Estimates for ideal, clean interfaces

ThNi$_{2}$ (10$\bar{1}$0) [P6/mmm]/ZnSiAs$_{2}$ (110) [I$\bar{4}$2d] by estimated r2SCAN+rVV10 (remark: this method failed a lab check: work of separation) → work of interfacial separation 3.29 J/m2
PmPo (100) [Fm$\bar{3}$m]/Hf (0001) [P6$_{3}$/mmc] by estimated r2SCAN+rVV10 → work of interfacial separation 2.08 J/m2
Pm-3m TiRu(110) on Immm Nb3B4(001) by estimated r2SCAN+rVV10 → work of interfacial separation 4.46 J/m2
Ru$_{2}$Si (010) [Pnma]/NaN$_{3}$ (01$\bar{1}$2) [R$\bar{3}$m] by estimated r2SCAN+rVV10 (remark: this method failed a lab check: work of separation) → work of interfacial separation 0.76 J/m2
AgMg(110) on Si-ended V3Si(111) (A15 structure) by estimated r2SCAN+rVV10 (remark: this method has passed no lab check, and failed one on pairs that react) → work of separation (WoS) 2.27 J/m2
Fm-3m Co(100) on C2/m Zn2V2O7(021) by estimated r2SCAN+rVV10 (remark: this method failed a lab check: work of separation) → work of interfacial separation 1.27 J/m2
Pmn21 Cu2HgSiSe4(010) on P3121 Se(10-10) by estimated r2SCAN+rVV10 → work of interfacial separation 0.21 J/m2
NiAl (110) [Pm$\bar{3}$m]/RbHoS$_{2}$ (0001) [R$\bar{3}$m] by estimated r2SCAN+rVV10 (remark: this method failed a lab check: work of separation) → work of interfacial separation 0.28 J/m2
BaF$_{2}$ (111) [Fm$\bar{3}$m]/MgAl$_{2}$Se$_{4}$ (0001) [R$\bar{3}$m] by estimated r2SCAN+rVV10 → work of interfacial separation 0.22 J/m2
P42/mnm V8N(110) on Fm-3m Co2MnSn(100) by estimated r2SCAN+rVV10 → work of interfacial separation 4.94 J/m2
Cu$_{3}$TaTe$_{4}$ (110) [P$\bar{4}$3m]/Li$_{3}$Sb (110) [Fm$\bar{3}$m] by estimated r2SCAN+rVV10 → work of interfacial separation 0.89 J/m2
CaO (100) [Fm$\bar{3}$m]/IrF$_{3}$ (10$\bar{1}$1) [R$\bar{3}$c] by estimated r2SCAN+rVV10 → work of interfacial separation 1.72 J/m2